Machine-learning estimates, not calculations

estimated HSE06 run on α-Al2O3, Cd substituting for Al paired with one Fe atom in place of a host Al atom at nearest-neighbour distance finished: binding energy (positive if they attract) (Fermi level at the valence band's top) = -0.2 eV